Formula & Symmetry & System & Method & Result \\
\hline
(001) WRu$_2$ surface & Cmcm & - & ML-RPBE & adsorption energy of OH by RPBE -0.6 eV \\
Fe2TiO5 & Cmcm & (011) surface & an ML model of the study of adsorption in HSE06+D4 (starting from r2SCAN's structures) & adsorption energy of Cl by HSE06+D4 0.4 eV \\
(001) LiIn(CN$_2$)$_2$ surface & Pbcn & - & ML-RPBE & adsorption energy of N by RPBE 2.8 eV \\
(0001) Cr$_3$Te$_2$ surface & R-3m & - & an ML model of the study of adsorption in HSE06+D4 (starting from r2SCAN's structures) & adsorption energy of H2O by HSE06+D4 -0.3 eV \\
(211) Ti$_4$NiSi surface & P4/mcc & - & ML-RPBE & adsorption energy of H by RPBE -1.0 eV \\
ZrNb3C4 & Cmmm & (201) surface & an ML model of the study of adsorption in HSE06 (starting from r2SCAN's structures) & adsorption energy of H by HSE06 0.0 eV \\
(30-32) Mg$_3$Ir$_2$CuIn$_3$ surface & P-62m & - & ML-RPBE & adsorption energy of Cl by RPBE -1.4 eV \\
(01-18) Ca$_3$PdPt surface & R3m & - & ML-DFT-r2SCAN & adsorption energy of OH by r2SCAN -2.2 eV \\